{"formula": "ScPd3 on Si(001), with segregated Pd", "xc": "ML-r²SCAN", "interface energy per unit area [J m-2]": -0.10}
{"formula": "amorphous As34Te51Se15", "xc": "ML-r2SCAN+D3", "remark": "a learned potential made the glass", "predicted band gap Eg excluding band-tail states [eV]": 1.08}
{"formula": "Ca2 Cu4 Mg1", "sg": "I4/mcm", "xc": "ML-r²SCAN", "rigidity modulus [GPa]": 23.5}
{"formula": "Ca2 Hf1 O6 Zr1", "sg": "P4mm", "case": "Hf–Zr antisite pair, charge: 0", "xc": "ML-r²SCAN", "energy required to interchange two atoms on nearby lattice sites [eV]": -0.37}
{"formula": "film of a-Hf₀.₆Al₀.₄O₁.₈ on monolayer MoS₂", "xc": "ML-r2SCAN with hybrid band edges", "remark": "a learned potential made the glass; this method failed a lab check", "electron injection barrier [eV]": 2.39}
{"formula": "PtSn₂ (111) [Fm3̄m] covered by CdSe (100) [F4̄3m]", "xc": "ML-r2SCAN+rVV10", "remark": "this method failed a lab check", "interface separation energy [J m-2]": 0.80}
{"formula": "GdTaO₄ (001) [P2/c] covered by ZnSb₂O₆ (100) [P4₂/mnm]", "xc": "ML-r2SCAN+rVV10", "remark": "this method failed a lab check", "interface separation energy [J m-2]": 1.95}
{"formula": "junction between Si₀.₇₅Ge₀.₂₁₈₇₅Sn₀.₀₃₁₂₅ and SiSn (12.5% Sn), coherently strained to (001)-oriented GaAs", "xc": "ML-HSE06+SOC", "remark": "this method failed a lab check", "valence band lineup (Si₀.₇₅Ge₀.₂₁₈₇₅Sn₀.₀₃₁₂₅ measured from Si₀.₈₇₅Sn₀.₁₂₅) [eV]": 0.00}
{"formula": "ZnS (100) [F4̄3m] on a SiO₂ (100) [I4̄2d] substrate, coincidence cell 2", "xc": "ML-r2SCAN+rVV10 with HSE06 band edges", "valence band lineup (ZnS measured from SiO₂) [eV]": 2.62}
{"formula": "junction between Sr₀.₅Pb₀.₅Sn₀.₇₅Ti₀.₂₅O₃ and NaSbO₃, coherently strained to (001)-oriented BaTiO₃", "xc": "an ML model of a dielectric-dependent hybrid+SOC", "remark": "this method failed a lab check", "valence band lineup (Sr₀.₅Pb₀.₅Sn₀.₇₅Ti₀.₂₅O₃ measured from NaSbO₃) [eV]": 1.29}
{"formula": "TeO_x-inserted amorphous SiO₂/HfO₂ at a cation dose of 10.9×10¹⁴ cm⁻²", "xc": "ML-r²SCAN", "remark": "a learned potential made the glass; this method failed a lab check; the HfO2 is largely crystalline", "change in threshold voltage [V]": -0.913}
{"formula": "AgGaP2Se6", "sg": "I-43m", "xc": "ML-r2SCAN and r2SCAN+rVV10", "optical permittivity ε_opt": 7.55}